Note: every value here is a machine-learned estimate of the named method's result; none was calculated or measured. Some random noise has been added.

Within the ML-predicted r²SCAN approximation, the segregation energy (dopant energy at the best interface site minus that inside the semiconductor) for the zinc interstitial at the interface of Si(100) with an overlayer of amorphous HfSiO₄ (remark: an idealized interface; a learned potential made the glass) takes the value -0.6 eV.
With the ML-predicted r²SCAN functional, the relaxed work of separation (cost per unit area of detaching the film, with the impurity on the more favourable face) for an interface holding 4.8 atoms of chlorine per square nanometre between K(110) and YB₆(111) (remark: not checked against measurements) works out to 0.8 J/m².
This section concerns the Re/Si(100) heterointerface hosting the ruthenium interstitial (remark: an idealized interface), whose interfacial dopant segregation energy in ML-predicted r²SCAN is about -2.7 eV.
The ML-predicted r²SCAN dopant segregation energy (best interface site relative to the semiconductor interior, negative if the interface is preferred) for the GdSi₂ (ThSi2 type)/Ge(111) interface with substitutional tin (remark: an idealized interface) is 0.1 eV.
Checked the ML-predicted r²SCAN dopant segregation energy (positive if the dopant prefers the semiconductor interior to every interface site) for the V₃Si/Si(110) interface with an extra niobium atom between lattice sites (remark: an idealized interface) and got -1.9 eV.
The interface segregation energy (referenced to the dopant inside the semiconductor, negative if the best interface site attracts it) that ML-predicted r²SCAN assigns to one gallium atom in place of a host Ge atom at the plane of contact between TiSi₂ (C54) and Ge(100) (remark: an idealized interface) is -0.6 eV.
